ML-r2SCAN+rVV10 with HSE06 band edges predicts that R-3m Sb(0001) on F-43m Li2AgSb(110), fit 2 (remark: this method failed a lab check) has an n-SBH of 0.9 eV.
ML-r2SCAN meta-GGA predicts that Zr3O3N2 in P-1 has a r2SCAN-BTE orientationally averaged lattice thermal conductivity at 300 K in the isotopically pure limit of 10 W/m·K.
ML-r2SCAN meta-GGA gives Sc3N2 in Pnma a G of 102 GPa.
ML-HSE06 hybrid DFT gives Pt2GaSe5F in P21/m an estimated VBM–CBM gap of 1.0 eV.
ML-r2SCAN+rVV10 gives the BaS2O6 (110) surface in Cmcm an ionisation energy of 6.7 eV.
ML-r2SCAN meta-GGA predicts that Ca3Zn9Ni2 in Immm has a plasma frequency ωp of 4.4 eV.
ML-HSE06 hybrid DFT predicts that nitrogen replacing sulfur in strontium sulfide SrS in Fm-3m (remark: further charges may be stable) has an acceptor ionization energy (0/-) of 1.8 eV.
ML-r2SCAN meta-GGA gives the Ca-Ag-Au compound Ca3AgAu3 in Imm2 a compression modulus of 54 GPa.
ML-r2SCAN meta-GGA gives the Y-Sc-Ir compound YSc3Ir2 in Pmc21 a formation energy from the elements of -0.8 eV per atom.
ML-r2SCAN+rVV10 gives the potassium magnesium telluride K6MgTe4 in P63mc a CBM effective mass of 0.3 m_e.
ML-r2SCAN+rVV10 with HSE06 band edges gives fluorine replacing oxygen in Cd5SeO4 in R3m (in the growth limit that most favours this defect) (remark: further charges may be stable) a defect formation energy with EF halfway between the VBM and CBM of -0.7 eV.
ML-r2SCAN+rVV10 predicts that the orthorhombic YF3(010)/tetragonal HfGeO4(103) interface (remark: this method failed a lab check) has a work of separation of 1.3 J/m^2.
ML-HSE06 hybrid DFT predicts that Zr3Pt2GaIn2Sb in Cm has an estimated VBM–CBM gap of 0.9 eV.
ML-r2SCAN meta-GGA predicts that the (001) facet of yttrium nickel germanide Y2NiGe in P21/m has a surface energy σ of 1.0 J/m^2.
ML-r2SCAN+rVV10 with HSE06 band edges predicts that the hexagonal WN(0001)/trigonal GeS2(10-10) interface (remark: this method failed a lab check) has an n-SBH of 1.6 eV.
ML-r2SCAN meta-GGA predicts that the Co-Mo-Ir-Ru compound Co5Mo4Ir2Ru5 in Amm2 has a G of 142 GPa.
ML-r2SCAN meta-GGA gives TiCr10Nb3C7 in P3m1 an estimated VBM–CBM gap of 0.0 eV.
an ML model of a dielectric-dependent hybrid+SOC gives the junction between PbGeO3 and BiAl0.25Sc0.75O3 on a (001) SrZr0.75Hf0.25O3 substrate (remark: this method failed a lab check) a band offset CBM(BiAl0.25Sc0.75O3) − CBM(PbGeO3) of 2.3 eV.
ML-HSE06 hybrid DFT predicts that antisite niobium on the magnesium sublattice in magnesium niobium oxide MgNb2O6 in Pbcn (remark: further charges may be stable) has a (+/0) level relative to the valence band maximum of 4.3 eV.
ML-r2SCAN meta-GGA gives Cs3ScSi2O6F2 in P-3m1 a CBM effective mass of 1.5 m_e.
ML-r2SCAN meta-GGA gives the Al3Cu2Ge4Rh7 (100) surface in I4/mmm an E_vac − EF of 4.7 eV.
ML-r2SCAN+rVV10 gives the cesium dysprosium copper sulfide CsDy2CuS4 in Pnma (remark: without LO-TO splitting) a maximum zone-center phonon frequency (no LO-TO splitting) of 337 cm-1.
ML-HSE06 hybrid DFT predicts that MgGe2I6 in R-3m has an estimated VBM–CBM gap of 2.8 eV.
ML-r2SCAN+rVV10 with HSE06 band edges predicts that a Pb(110) contact to 1L SnS (remark: this method failed a lab check) has an n-SBH of 0.8 eV.